crystal; symmetry; theory; formation energy [eV/atom]
yttrium aluminum telluride (Y4AlTe3); P2/c, no. 13; ML-PBEsol; -1.13
Ba-Ag-Al-Mg compound Ba3AgAlMg2; Imm2, no. 44; ML-r2SCAN; -0.13